Machine-learning estimates, not calculations

| crystal | symmetry | case | method | remark | result |
|---|---|---|---|---|---|
| wurtzite GaN | P63mc | Re_Ga-Si_N complex | estimated HSE06 | shallow levels aren't counted | transition level above valence band (+1/0) 2.26 eV |
| monoclinic HfO2 | - | interstitial F next to interstitial Ni | estimated HSE06 | shallow levels aren't counted | -1/-2 thermodynamic level (from VBM) 5.55 eV |
| diamond cubic Si | Fd-3m | nearest-neighbor pair of an extra, interstitial Mn atom and Ba at a Si site | ML-HSE06 | shallow levels aren't counted | energy of the +1/0 transition above the valence band top 0.61 eV |
| 4H-SiC | - | complex of an Ag_C substitution and substitutional nitrogen on the carbon sublattice | ML-HSE06 | shallow levels aren't counted | ε(+2/+1) − E_V 0.48 eV |
| bulk 2H-MoS2 | - | Zn on Mo's site next to a vacancy of Mo | surrogate HSE06 | shallow levels aren't counted | 0/-1 ionization level above the VBM 0.24 eV |